Ag3TaTe2Se2 [Cmm2]; ML-r2SCAN and r2SCAN+rVV10; ionic contribution to the dielectric constant 0.399
AsMn2O2(VO4) [Pnma]; ML-r2SCAN+U and HSE06; ionic contribution to the dielectric constant 7.2
orthorhombic CaSe2Zn [Pmn21]; ML-r2SCAN and r2SCAN+rVV10; ionic contribution to the dielectric constant 4.8
triclinic CdHg2O6Se [P-1]; ML-r2SCAN meta-GGA; ionic contribution to the dielectric constant 5.3